A fitted model's guesses for real and hypothetical materials (not simulated directly):

We ran ML-r²SCAN+rVV10 with HSE06 band edges on the Fe (110)/polar orthorhombic hafnia-type HfO2 (110) interface and found that its n-type barrier height is 2.4 eV.
We ran ML-DFT (r2SCAN) on S7Te (space group P212121) and found that its effective mass of a hole (m*_h) is 2.5 m₀.
When LiCdBrCl2 (space group P4/mmm) is calculated with ML-hybrid DFT (HSE06), the predicted bandgap is 3.4 eV.
When Pt vacancy hopping in Ir5NiPt2Sc2 (space group P42/m) (path: the easiest) is calculated with ML-r²SCAN on a learned potential's paths, the diffusion barrier is 2.5 eV.
We ran ML-r²SCAN with HSE06 band edges on diamond (100) covered by Ti5Sn3 (remark: this method failed a lab check) and found that its n-type barrier height is 3.8 eV.
We ran ML-DFT (r2SCAN) on HfSiO4 covered by Hf3Sb, with 2 O/nm² at the interface (remark: a learned potential made the glass) and found that its ideal work of separation with unrelaxed surfaces is 2.1 J/m².
When the SiO2 (101) (I-42d)/Ge2Sb2Te5 (0001) (P-3m1) heterojunction is calculated with ML-r²SCAN+rVV10 with HSE06 band edges, the valence band offset (SiO2 relative to Ge2Sb2Te5) is -4.5 eV.
We ran ML-r²SCAN+rVV10 on the 1L PtTe2/TaC (100) interface and found that its work of separation without relaxation is 1.0 J/m².
When a Mg dopant on a Sc site in BaO10Sc2Si3 (space group P21/m) (in the growth that favours it most) is calculated with ML-r²SCAN with HSE06 band edges (remark: further charges may be stable), the ΔH_f (E_F = E_VBM + E_g/2) is -0.4 eV.
We ran ML-DFT (r2SCAN) on rhombohedral Co7Th2 and found that its predicted bandgap is 0.0 eV.
We ran ML-r²SCAN+rVV10 with HSE06 band edges on NiAl(110) on NaF(001) (rock salt structure) and found that its n-type barrier height is 3.3 eV.
When a N dopant on an O site in Al14Ca11O32 (space group C2) is calculated with ML-hybrid DFT (HSE06) (remark: further charges may be stable), the (0/-1) charge transition level above the VBM is 2.4 eV.
We ran ML-DFT (r2SCAN) on MgScSn3 (space group Pbcm) and found that its intraband plasma frequency is 4.3 eV.
We ran ML-HSE06 + spin-orbit coupling on the Ga0.75Al0.25As/Ge0.375Si0.625 heterojunction, pseudomorphic on Ge(001) (remark: this method failed a lab check) and found that its valence band offset (Al0.25Ga0.75As relative to Si0.625Ge0.375) is -0.3 eV.
We ran ML-r²SCAN+rVV10 on C2H4B2O2 (space group C2/c) and found that its incompressibility is 16 GPa.
We ran ML-DFT (r2SCAN) on the (111) surface of V6PtGa (space group Pm-3) and found that its WF is 4.0 eV.
We ran ML-hybrid DFT (HSE06) on ordered MgSe0.5S0.5 (space group P3m1) and found that its predicted bandgap is 3.8 eV.
We ran ML-r²SCAN with HSE06 band edges on an Al dopant on a Be site in Be2CdSe3 (space group Fdd2) (in the growth that favours it most) (remark: further charges may be stable) and found that its ΔH_f (E_F = E_VBM + E_g/2) is 0.2 eV.
When amorphous Al51Si27Sc22 oxide is calculated with ML-hybrid DFT (HSE06) (remark: a learned potential made the glass), the predicted band gap (tail states included) is 5.5 eV.
We ran ML-r²SCAN+rVV10 on RbHgF3 (110) (Pm-3m) on top of AlGaAs2 (100) (P-4m2) [zincblende (110)], fit 4 (remark: this method failed a lab check) and found that its work per unit area to separate the interface into two free surfaces is 2.0 J/m².
We ran ML-r²SCAN+U on CoO11S2SrY2 (space group P213) and found that its effective mass of a hole (m*_h) is 24 m₀.
We ran ML-r²SCAN+rVV10 on the (10-10) facet of AlBi2BrSe4 (space group R3) and found that its γ_surf is 0.3 J/m².
When Ga4SnBi8O19 (space group P-4m2) is calculated with ML-r²SCAN+rVV10, the formation energy from the elements is -1.6 eV atom⁻¹.
We ran ML-r²SCAN+rVV10 on Bi2F12K (space group P-1) (remark: without LO-TO splitting) and found that its top zone-centre optical mode is 613 cm-1.